# A fitted model's guesses for real and hypothetical materials

When orthorhombic Au₂Pt₄PdAl [Pbca] is calculated with ML-r²SCAN, the ε2^inter(1.5 eV) is 28.0.

We ran ML-r²SCAN on orthorhombic AlIr₄Fe₅ [Cmmm] and found that its ε2^inter(1.5 eV) is 26.2.

We ran ML-r²SCAN on tetragonal In₁₂AgLa₃ [P4/mmm] and found that its ε2^inter(1.5 eV) is 41.1.

When La5NiAg2 [Pbam] is calculated with ML-r²SCAN, the ε2^inter(1.5 eV) is 25.2.